# Properties predicted by machine learning for possibly hypothetical materials

crystal, space group, case, functional, remark, result
Ni(001) bonded to SnO2(100), -, -, ML-r2SCAN+rVV10 with HSE06 band edges, -, electron injection barrier -0.2 eV
ZnTe, -, "vacancy-mediated tellurium self-diffusion, ion charge: -2, path: the easiest", ML-r2SCAN on a learned potential's paths, -, activation barrier for hopping 1.8 eV
"film of Ni3Mo on a-HfO2, interfacial oxygen 7 nm⁻²", -, -, ML-DFT-r2SCAN, a learned potential made the glass; this method failed a lab check, EWF 5.1 eV
IrAlMgO5, No. 65, -, ML-DFT-r2SCAN, -, estimated band gap Eg 0.0 eV
Ba2Ra3Sr15Sn10, P-1, -, ML-DFT-r2SCAN, -, heat of formation -0.7 eV atom⁻¹
TiRbTe2, No. 15, -, ML-DFT-r2SCAN, -, static dielectric constant ε0 9
CuGa2AsSe2, I-4m2, C on As's site, ML-DFT-HSE06, further charges may be stable, acceptor ionization energy (0/1-) 0.0 eV
Ca4Al3B6Ru2 (100) surface, No. 65, -, ML-DFT-r2SCAN, -, work function 3.3 eV
PtLi3 (100) surface, No. 225, -, ML-DFT-r2SCAN, -, work function 2.9 eV
Cr3Si/β-Ga2O3(100), -, -, ML-r2SCAN with HSE06 band edges, this method failed a lab check, electron injection barrier 0.3 eV
rhombohedral Ba3As2O8(0001) covered by tetragonal TeO2(101), -, -, ML-r2SCAN+rVV10, this method failed a lab check, separation work 0.5 J/m2
VTaSi (102) surface, No. 129, -, ML-DFT-r2SCAN, -, γ_surf 2.7 J/m2
Ag3RbS2, No. 52, -, ML-DFT-r2SCAN, -, static dielectric constant ε0 13
a-Si0.84Sr0.1Al0.06O1.16N0.474, -, -, ML-r2SCAN+rVV10, a learned potential made the glass, density 2.8 g/cm^3
In0.3125Al0.3125Ga0.375P/AlSb on GaAs(001), -, -, ML-HSE06 + SOC, this method failed a lab check, valence band step from AlSb to In0.3125Al0.3125Ga0.375P -1.3 eV
LaKTe2, No. 166, P(Te) center, ML-DFT-HSE06, further charges may be stable, acceptor ionization energy (0/1-) 0.6 eV
β-(Al0.25In0.75)2O3/β-Al0.25In0.25Ga1.5O3 heterojunction on a (001) β-Ga2O3 substrate, -, -, an ML model of a dielectric-dependent hybrid + SOC, this method failed a lab check, conduction band step from β-Al0.5In1.5O3 to β-Al0.25In0.25Ga1.5O3 0.5 eV
GaMgAgSe3, No. 8, Al(Mg) center, ML-r2SCAN+rVV10 with HSE06 band edges, further charges may be stable, donor level (1+/0) above Ev 1.3 eV
Sc3BaIn3B2, I-42m, -, ML-DFT-r2SCAN, -, heat of formation -0.4 eV atom⁻¹
RuAl(110) bonded to TiAl-ended Ti3AlN(001), -, -, ML-r2SCAN+rVV10, this method failed a lab check, ideal work of separation (W_sep) 4.0 J/m2
a-Ge29As11P60, -, -, ML-r2SCAN+rVV10, a learned potential made the glass, E 49 GPa
Ti2TaS (130) surface, No. 63, -, ML-RPBE, -, RPBE ΔE_ads(*H) -1.0 eV
In0.1875Ga0.8125As0.625P0.375/In0.625Ga0.375As0.0625P0.9375 heterojunction on a (001) AlAs0.5625P0.4375 substrate, -, -, ML-HSE06 + SOC, this method failed a lab check, conduction band step from In0.1875Ga0.8125As0.625P0.375 to In0.625Ga0.375As0.0625P0.9375 0.0 eV
VNi2Ga/Si(111), -, -, ML-DFT-r2SCAN, -, interfacial energy σ -0.2 J/m2
Zn3CdSi2Te8, Pm, (102) surface, ML-r2SCAN+rVV10, -, γ_surf 0.4 J/m2
ML PtSe2 contacted by HfSiS, -, -, ML-r2SCAN+rVV10 with HSE06 band edges, this method failed a lab check, electron injection barrier 0.8 eV
Ir3Mg5 (010) surface, No. 65, -, ML-DFT-r2SCAN, -, work function 3.5 eV
Ir60Nb13B27 metallic glass, -, -, ML-DFT-r2SCAN, a learned potential made the glass; the modulus is about 15% above a fully relaxed glass's, E 191 GPa
TaIrB, Pmma, (100) surface, ML-r2SCAN+rVV10, -, γ_surf 3.2 J/m2
orthorhombic TlAgTe(100) covered by tetragonal WB(001), -, -, ML-r2SCAN+rVV10, this method failed a lab check, separation work 1.0 J/m2
MnBaAt4, No. 10, -, ML-r2SCAN+U+rVV10, -, effective mass of holes 1.4 m₀
Al4Co3Fe, No. 123, -, ML-DFT-r2SCAN, -, bare plasma frequency ωpl 3.3 eV